Learned estimates of DFT results.

When Cs5In(P2Se6)2 (space group P42/m) is calculated with ML-r2SCAN+rVV10, averaged at 300 K, the average hole effective mass is 2.4 m₀.
When Cs9PTe3 (space group Pm-3m) is calculated with ML-r2SCAN+rVV10, the effective mass of holes is 2.0 m₀.
When Mg2MnSiN4 (space group P2/m) is calculated with ML-r2SCAN, the effective mass of holes is 0.9 m₀.
We ran ML-r2SCAN+rVV10 on CsBeTcBr6 (space group P312) and found that its effective mass of holes is 11 m₀.
We ran ML-r2SCAN on Mg2VCu2N3O14 (space group P1) and found that its effective mass of holes is 15 m₀.
When Li2ZnO4 (space group Pbcm) is calculated with ML-r2SCAN, the effective mass of holes is 2.5 m₀.
We ran ML-r2SCAN+rVV10 on C12H12Br2CuN2 (space group C2/c) and found that its effective mass of holes is 13 m₀.
We ran ML-r2SCAN+rVV10 on BeF2 (space group Ibam) and found that its effective mass of holes is 6 m₀.
We ran ML-r2SCAN+U on NiCrO4·K2O (space group C2/c) and found that its effective mass of holes is 8 m₀.
When Zn3BN3 (space group P2_1/c) is calculated with ML-r2SCAN, the effective mass of holes is 1.2 m₀.
We ran ML-r2SCAN+rVV10 on Ba2CaH6 (space group Pnma) and found that its effective mass of holes is 1.7 m₀.
We ran ML-r2SCAN+rVV10 on C5H7Cl3Bi2O (space group P21/c) and found that its effective mass of holes is 2.3 m₀.
We ran ML-r2SCAN on Cu2TiTeSeS (space group C2/m) and found that its effective mass of holes is 0.4 m₀.
We ran ML-r2SCAN on Zn3CrN4 (space group P-43m) and found that its effective mass of holes is 1.0 m₀.
When Si8H8ClN3Se (space group P-1) is calculated with ML-r2SCAN+rVV10, the effective mass of holes is 2.6 m₀.
When Rb4TeSeI4Br8 (space group I-4) is calculated with ML-r2SCAN+rVV10, the effective mass of holes is 2.3 m₀.
When Ac2SiNbN5 (space group Cmc2_1) is calculated with ML-r2SCAN, the effective mass of holes is 1.2 m₀.
When N15H21Br3 (space group R3) is calculated with ML-r2SCAN+rVV10, the effective mass of holes is 11 m₀.
We ran ML-r2SCAN on Sr8Mg3NiO12 (space group P-3m1) and found that its effective mass of holes is 6 m₀.
When C8H20N2O2Sn (space group Aea2) is calculated with ML-r2SCAN+rVV10, the effective mass of holes is 4 m₀.
When MnHfCl6 (space group R-3) is calculated with ML-r2SCAN+U+rVV10, the effective mass of holes is 6 m₀.
We ran ML-r2SCAN on RbBaSi3RuO9 (space group C2/m) and found that its effective mass of holes is 11 m₀.
When Zn2Si5O12 (space group C2) is calculated with ML-r2SCAN, the effective mass of holes is 7 m₀.
We ran ML-r2SCAN on Rh2(MoO4)3 (space group Pccm) and found that its effective mass of holes is 4 m₀.
When Tl3Mg2NpO6 (space group P3m1) is calculated with ML-r2SCAN, the effective mass of holes is 4 m₀.
When InGa2AlSb4 (space group I-42m) is calculated with ML-r2SCAN+rVV10, the effective mass of holes is 0.31 m₀.
We ran ML-r2SCAN+rVV10 on Tl2TiBr6 (space group C2/m) and found that its effective mass of holes is 1.1 m₀.
We ran ML-r2SCAN+rVV10 on K5LiIn2NHS5 (space group Cc) and found that its effective mass of holes is 9 m₀.
We ran ML-r2SCAN on KNbTeO5 (space group Cm) and found that its effective mass of holes is 2.0 m₀.
We ran ML-r2SCAN+rVV10 on C12H20N4O12S4 (space group P-1) and found that its effective mass of holes is 8 m₀.
We ran ML-r2SCAN on Ba3SrSc2Ta2O12 (space group P4_2/mcm) and found that its effective mass of holes is 2.3 m₀.
We ran ML-r2SCAN on Cs2SrTaO4F (space group P4/nmm) and found that its effective mass of holes is 2.6 m₀.